Within ML-r2SCAN+rVV10, Pm-3m Sc3InN(110) on Fm-3m Li2S(111) (remark: this method failed a lab check) is found to have a work of separation of 0.79 J/m².

cubic ZnAl2O4(100) with a hexagonal WC(10-10) overlayer was studied in ML-r2SCAN+rVV10 (remark: this method failed a lab check), where its work of separation equals 1.78 J/m².

Within ML-r2SCAN+rVV10, cubic Mg2Sn(111) with a pyrochlore Ca2Ta2O7(110) overlayer (remark: this method failed a lab check) is found to have a work of separation of 0.83 J/m².

Within ML-r2SCAN+rVV10, orthorhombic YCuS2(100) with an orthorhombic Cu2SnTe3(010) overlayer (remark: this method failed a lab check) is found to have a work of separation of 0.39 J/m².

Within ML-r2SCAN+rVV10, cubic ZrO2(111) with a cubic ZnS(110) overlayer (remark: this method failed a lab check) is found to have a work of separation of 0.59 J/m².

Within ML-r2SCAN+rVV10, tetragonal BaHfN2(001) with a cubic K2PtCl6(111) overlayer (remark: this method failed a lab check) is found to have a work of separation of 0.81 J/m².

cubic SrO(100) with an orthorhombic IrGe(001) overlayer was studied in ML-r2SCAN+rVV10 (remark: this method failed a lab check), where its work of separation equals 1.17 J/m².

cubic Nb3Sn(100) with a tetragonal TaO2(100) overlayer was studied in ML-r2SCAN+rVV10 (remark: this method failed a lab check), where its work of separation equals 2.30 J/m².